Approximate values from a learned model for real and hypothetical materials (not first-principles results)

| Compound | Functional | Remark | Result |
|---|---|---|---|
| R-3m CuGaO2(01-12) on F-43m GaP(110) | ML-r2SCAN+rVV10 with HSE06 band edges | - | ΔE_v (CuGaO2 relative to GaP) -0.44 eV |
| Ba2ZnSb2(110) grown on PbTi3O7(001) | ML-r2SCAN+rVV10 with HSE06 band edges | - | ΔE_v (Ba2ZnSb2 relative to PbTi3O7) 2.85 eV |
| P63/mmc BN(0001) on R-3m B6P(10-11) | ML-r2SCAN+rVV10 with HSE06 band edges | - | ΔE_v (BN relative to B6P) 0.57 eV |
| I-42m Cu2CdSiTe4(103) on Fm-3m Mg2Ge(110) | ML-r2SCAN+rVV10 with HSE06 band edges | - | ΔE_v (Cu2CdSiTe4 relative to Mg2Ge) -0.50 eV |
| LaOCl(001) grown on CdZnTe2(100) [zincblende (110)] | ML-r2SCAN+rVV10 with HSE06 band edges | - | ΔE_v (LaOCl relative to CdZnTe2) -2.64 eV |
| P63/mmc WS2(0001) on P-1 HfZrO4(001) [baddeleyite (001)] | ML-r2SCAN+rVV10 with HSE06 band edges | - | ΔE_v (WS2 relative to HfZrO4) 2.64 eV |
| ScNiSb(110) grown on rhombohedral BaTiO3(11-20) | ML-r2SCAN+rVV10 with HSE06 band edges | - | ΔE_v (ScNiSb relative to BaTiO3) 3.50 eV |
| Fm-3m CaS(100) on P42/nmc HfO2(100), fit 2 | ML-r2SCAN+rVV10 with HSE06 band edges | - | ΔE_v (CaS relative to HfO2) 1.94 eV |
| F-43m CdS(110) on Cmcm AgCuS(110), fit 2 | ML-r2SCAN+rVV10 with HSE06 band edges | - | ΔE_v (CdS relative to AgCuS) -1.41 eV |
| SiGe(110) grown on KF(100) | ML-r2SCAN+rVV10 with HSE06 band edges | - | ΔE_v (SiGe relative to KF) 3.82 eV |
| HfGeTe4(010) grown on Na2O(111) | ML-r2SCAN+rVV10 with HSE06 band edges | - | ΔE_v (HfGeTe4 relative to Na2O) 0.52 eV |
| Ba3GeO(010) grown on Ag2BaSnS4(001) | ML-r2SCAN+rVV10 with HSE06 band edges | - | ΔE_v (Ba3GeO relative to Ag2BaSnS4) 1.00 eV |
| BaNiF6(11-20) grown on AgAlTe2(110) | ML-r2SCAN+rVV10 with HSE06 band edges | - | ΔE_v (BaNiF6 relative to AgAlTe2) -3.47 eV |
| P63mc KSnAs(10-10) on P63/mmc WS2(0001) | ML-r2SCAN+rVV10 with HSE06 band edges | - | ΔE_v (KSnAs relative to WS2) 1.43 eV |
| LaYO3(110) grown on As2Te3(100) | ML-r2SCAN+rVV10 with HSE06 band edges | - | ΔE_v (LaYO3 relative to As2Te3) -1.73 eV |
| ferroelectric orthorhombic ZrO2(110) grown on SnO2(110) | ML-r2SCAN+rVV10 with HSE06 band edges | - | ΔE_v (ZrO2 relative to SnO2) 0.15 eV |
| P-3c1 Mg4Nb2O9(0001) on Fm-3m Mg2Sn(110) | ML-r2SCAN+rVV10 with HSE06 band edges | - | ΔE_v (Mg4Nb2O9 relative to Mg2Sn) -4.71 eV |
| Cu2CdGeTe4(001) grown on HgCdTe2(100) [zincblende (110)] | ML-r2SCAN+rVV10 with HSE06 band edges | - | ΔE_v (Cu2CdGeTe4 relative to HgCdTe2) 0.37 eV |
| Pnma SrSnO3(010) on R-3 In6WO12(11-20) | ML-r2SCAN+rVV10 with HSE06 band edges | - | ΔE_v (SrSnO3 relative to In6WO12) 0.24 eV |
| tetragonal PbTiO3(210) grown on MgWO4(010) | ML-r2SCAN+rVV10 with HSE06 band edges | - | ΔE_v (PbTiO3 relative to MgWO4) 2.21 eV |
| BaTe3(101) grown on Cu2HgGeS4(110) | ML-r2SCAN+rVV10 with HSE06 band edges | - | ΔE_v (BaTe3 relative to Cu2HgGeS4) -0.04 eV |
| LaScO3(100) grown on Cu2GeSe3(010) | ML-r2SCAN+rVV10 with HSE06 band edges | - | ΔE_v (LaScO3 relative to Cu2GeSe3) -2.99 eV |
| Bi2Se3(0001) grown on MgSe(100) | ML-r2SCAN+rVV10 with HSE06 band edges | - | ΔE_v (Bi2Se3 relative to MgSe) -0.46 eV |
| Amm2 BaTiO3(100) on I4/mmm Bi2O2Se(112) | ML-r2SCAN+rVV10 with HSE06 band edges | - | ΔE_v (BaTiO3 relative to Bi2O2Se) -1.66 eV |
| TlBr(110) grown on Sr2Ta2O7(010) | ML-r2SCAN+rVV10 with HSE06 band edges | - | ΔE_v (TlBr relative to Sr2Ta2O7) 1.80 eV |
| BaF2(111) grown on NdAlO3(10-14) | ML-r2SCAN+rVV10 with HSE06 band edges | 4f levels left out | ΔE_v (BaF2 relative to NdAlO3) -2.76 eV |
| Bi2Te2Se(0001) grown on Ag2GeS3(110), fit 2 | ML-r2SCAN+rVV10 with HSE06 band edges | - | ΔE_v (Bi2Te2Se relative to Ag2GeS3) 0.36 eV |
| MgGeAs2(100) grown on ZnAl2Se4(100) | ML-r2SCAN+rVV10 with HSE06 band edges | - | ΔE_v (MgGeAs2 relative to ZnAl2Se4) 0.99 eV |
| CaCd2Sb2(0001) grown on ZnSnF6(01-12) | ML-r2SCAN+rVV10 with HSE06 band edges | - | ΔE_v (CaCd2Sb2 relative to ZnSnF6) 6.39 eV |
| Cmcm AgCuS(010) on F-43m ScNiSb(110), fit 2 | ML-r2SCAN+rVV10 with HSE06 band edges | - | ΔE_v (AgCuS relative to ScNiSb) -0.63 eV |
| Sr3V2O8(01-12) grown on rhombohedral LaAlO3(11-20), fit 2 | ML-r2SCAN+rVV10 with HSE06 band edges | - | ΔE_v (Sr3V2O8 relative to LaAlO3) -0.62 eV |
| F-43m CdTe(110) on I-42d CaGeN2(001) | ML-r2SCAN+rVV10 with HSE06 band edges | - | ΔE_v (CdTe relative to CaGeN2) 0.62 eV |